Formula; Symmetry; System; Theory; Remark; Result
a-Y2O3–SiO2–TiO2–La2O3 (21.7 mol% Y2O3, 36.8 mol% SiO2, 31.6 mol% TiO2, 9.9 mol% La2O3); -; -; ML-r2SCAN+rVV10; a learned potential made the glass; Young's modulus 97 GPa
junction between AlAs0.75Sb0.25 and ZnSe0.875Te0.125 (substrate: In0.125Al0.875As(001)); -; -; ML-HSE06 + SOC; this method failed a lab check; hole barrier from the first layer into the second 0.67 eV
a-Ga0.72Al0.28O0.75N0.5; -; -; ML-r2SCAN+rVV10; a learned potential made the glass; Young's modulus 143 GPa
SrNbO3(100) [Pnma]/CuInS2(101) [I-42d] stack; -; -; ML-r2SCAN+rVV10; this method failed a lab check; work of separation 1.61 J/m²
Ga21V2B6(111) slab; Fm-3m; -; ML-r2SCAN; -; work function 4.38 eV
Ga5Rh6Si(011) slab; Immm; -; ML-r2SCAN; -; work function 4.67 eV
SnNiZr; F-43m; missing Zr atom; ML-r2SCAN with HSE06 band edges; further charges may be stable; transition level above valence band (0/-1) 0.28 eV
PtAl2/BeTe(001) Schottky contact; -; -; ML-r2SCAN with HSE06 band edges; this method failed a lab check; electron barrier 1.79 eV
C(111) [Fd-3m]/NaNO3(0001) [R-3c] stack; -; -; ML-r2SCAN+rVV10; this method failed a lab check; work of separation 1.62 J/m²
CaSrHfZrO6; F-43m; -; ML-PBE0; without LO-TO splitting; top optical phonon 857 cm-1
Nb(110) on La-ended La2SiO5(010) (X1 oxyorthosilicate structure); -; -; ML-r2SCAN+rVV10 with HSE06 band edges; -; electron barrier 1.73 eV
a-ZnO–SnO2–La2O3 (72 mol% ZnO, 22.2 mol% SnO2, 5.8 mol% La2O3); -; -; ML-r2SCAN+rVV10; a learned potential made the glass; formation energy -1.87 eV/atom
Ga2CuAsS2; I-4m2; substitutional N on the S site, at the chemical potential limit most favorable to the defect; ML-r2SCAN with HSE06 band edges; further charges may be stable; formation energy with Fermi level in mid gap 2.31 eV
Y2SrO4; Cmcm; H interstitial defect, at the chemical potential limit most favorable to the defect; ML-r2SCAN with HSE06 band edges; further charges may be stable; formation energy with Fermi level in mid gap 0.17 eV
MgSn2Se3; Pnma; -; ML-HSE06; -; estimated band gap 1.17 eV
SnPt2Sb; P-6m2; -; ML-r2SCAN; -; bulk modulus 142 GPa
a-Te53Ge18S17Si12; -; -; ML-r2SCAN+D3; a learned potential made the glass; estimated gap without tail states 1.17 eV
Dy16O25; P1; -; ML-r2SCANh; 4f levels left out; estimated band gap 5.03 eV
Pt3P7; P1; -; ML-r2SCAN+rVV10; -; estimated band gap 0.42 eV
1L SnO contacted by Pt(111); -; -; ML-r2SCAN+rVV10; -; unrelaxed work of separation 2.43 J/m²
R-3m Ti8C5(0001) on R-3m LiCoO2(0001); -; -; ML-r2SCAN+rVV10 with HSE06 band edges; this method failed a lab check; electron barrier 1.67 eV
NiPd on amorphous ZrO2 with 4.5 O/nm² between them; -; -; ML-r2SCAN; a learned potential made the glass; unrelaxed work of separation 2.36 J/m²
La2NSeF; C2/m; -; ML-r2SCAN; -; hole mass 2.21 m_e
Nb2TaNaO6(100) slab; Cmmm; -; an ML model of the study of adsorption in HSE06 (starting from r2SCAN+rVV10's structures); -; adsorption energy of H by HSE06 -0.32 eV
GdH2Cl; R-3m; -; ML-HSE06; -; estimated band gap 2.61 eV
Ni3VMn9Ta3Sc6; P6/mmm; -; ML-r2SCAN; -; energy of formation -0.14 eV/atom
In2Sr2S5; P-3m1; -; ML-r2SCAN and r2SCAN+rVV10; -; electronic permittivity 5.10
Mg3Sc2Ca; P4/mmm; -; ML-r2SCAN; -; plasma frequency 3.40 eV
NbNO5; Pnma; (100) surface; ML-RPBE; -; adsorption energy of N by RPBE 3.09 eV
ScSe(100) [Fm-3m]/Pr2O2Te(102) [I4/mmm] interface; -; -; ML-r2SCAN+rVV10 with HSE06 band edges; "this method failed a lab check; 4f levels left out"; electron barrier 0.61 eV
SnZnBe2Se4; I-42m; at a temperature of 300 K; ML-r2SCAN; -; isotopically pure lattice thermal conductivity 5.6 W/(m K)
Ru3Co7(010) slab; Amm2; -; ML-r2SCAN; -; adsorption energy of H2O by r2SCAN -0.59 eV